Estimates for ideal, clean interfaces

{"compound": "VNi₃(001) (I4/mmm) on top of Cs₂ZrCl₆(110) (Fm3̄m)", "method": "estimated r²SCAN+rVV10", "remark": "this method failed a lab check: work of separation", "work of separation [J/m2]": 0.5}
{"compound": "La(111)/TaN-terminated TaN(0001) (ε-TaN structure) interface", "method": "estimated r²SCAN+rVV10", "remark": "this method has passed no lab check, and failed one on pairs that react", "work of separation [J/m2]": 3.45}